{"formula": "HfNi2Si2", "sg": "No. 139", "xc": "ML-PBEsol+SOC", "room-temperature resistivity [μΩ·cm]": 12.9}
{"formula": "thorium tetrachloride (001) [I4_1/amd]/tantalum(V) nitride (110) [Cmcm] heterojunction", "xc": "ML-r2SCAN+rVV10 with HSE06 band edges", "valence band offset ΔEv (positive if lower in Ta3N5) [eV]": -1.84}
{"formula": "Ba2B4Se13", "sg": "No. 14", "case": "Al_Se center, at the defect's most favorable μ limit", "xc": "ML-r2SCAN with HSE06 band edges", "remark": "further charges may be stable", "formation energy (EF = Eg/2) [eV]": 2.74}
{"formula": "BaSe3O7", "sg": "No. 14", "case": "(010) facet", "xc": "ML-r2SCAN", "surface energy σ [J/m²]": 0.29}